Machine-learning estimates, not calculations

With estimated r²SCAN+rVV10, we obtain for ZrIr3(100) covered by LaCuO3(01-12) a separation work of 5.99 J/m2.
With estimated r²SCAN+rVV10, we obtain for Tc(10-10) covered by ScS(100) a separation work of 2.49 J/m2.
Calculations on Cu3Au(111) covered by Pd13Te3(111) with estimated r²SCAN+rVV10 yield a separation work of 2.79 J/m2.
Calculations on Fe(110) on a Ta2O5(100) substrate with estimated r²SCAN+rVV10 (remark: this method failed a lab check: a work of adhesion's change between two substrates) yield an ideal work of separation (W_sep) of 1.62 J/m2.
Calculations on V3Sn(111) covered by TaAs(101) with estimated r²SCAN+rVV10 yield a separation work of 3.82 J/m2.
With estimated r²SCAN+rVV10, we obtain for P63/mmc Lu(0001) on P63/mmc Mg(0001) a separation work of 2.01 J/m2.
Calculations on I4/mmm In(001) on I-42d AgGaTe2(101) with estimated r²SCAN+rVV10 (remark: this method failed a lab check: work of separation) yield a separation work of 0.72 J/m2.
With estimated r²SCAN+rVV10, we obtain for RbSmO2(10-14) covered by MgB2(0001) (remark: this method failed a lab check: work of separation) a separation work of 1.33 J/m2.
With estimated r²SCAN+rVV10, we obtain for NbSe2(0001) covered by TaC(100) a separation work of 1.37 J/m2.
With estimated r²SCAN+rVV10, we obtain for P63/mmc RhTe(10-10) on P6/mmm YSi2(11-20) a separation work of 1.32 J/m2.
With estimated r²SCAN+rVV10, we obtain for hexagonal C(0001) covered by CaAg(001) a separation work of 0.66 J/m2.
Calculations on YAg(100) covered by Cu6Sn5(001) with estimated r²SCAN+rVV10 yield a separation work of 2.85 J/m2.
Calculations on HoMg(110) covered by Ho(0001) with estimated r²SCAN+rVV10 yield a separation work of 2 J/m2.
Calculations on LuS(100) covered by Hf3Ge(110) with estimated r²SCAN+rVV10 yield a separation work of 2.74 J/m2.
With estimated r²SCAN+rVV10, we obtain for Pt(111) covered by Zr5Ge3(0001) a separation work of 4.7 J/m2.
With estimated r²SCAN+rVV10, we obtain for P63mc GaN(0001)A on P21/m V2O5(001) a separation work of 0.72 J/m2.
Calculations on Pt(001) on SnO2(101) (rutile structure) with estimated r²SCAN+rVV10 (remark: this method failed a lab check: a work of adhesion's change between two substrates) yield an ideal work of separation (W_sep) of 2.06 J/m2.
Calculations on NbRu(110) covered by Ag2F(10-10) with estimated r²SCAN+rVV10 yield a separation work of 2.86 J/m2.
With estimated r²SCAN+rVV10, we obtain for Pm-3m FeRh(100) on I-42d AgGaTe2(110) (remark: this method failed a lab check: work of separation) a separation work of 2.1 J/m2.
With estimated r²SCAN+rVV10, we obtain for TaVO5(010) covered by TaSe3(10-1) (remark: this method failed a lab check: work of separation) a separation work of 0.21 J/m2.
Calculations on Co(0001) on a TaN-terminated tungsten carbide-structured TaN(10−11) substrate with estimated r²SCAN+rVV10 (remark: this method has passed no lab check, and failed one on pairs that react) yield an ideal work of separation (W_sep) of 3.79 J/m2.
Calculations on Fm-3m LaMg3(111) on Fd-3m LuIr2(111) with estimated r²SCAN+rVV10 yield a separation work of 3.96 J/m2.
With estimated r²SCAN+rVV10, we obtain for Ba(110) on Sc-ended ScB2(0001) (aluminium diboride structure) (remark: this method has passed no lab check, and failed one on pairs that react) an ideal work of separation (W_sep) of 1.39 J/m2.
With estimated r²SCAN+rVV10, we obtain for NdPt2(100) covered by PrPt2(100) a separation work of 4.05 J/m2.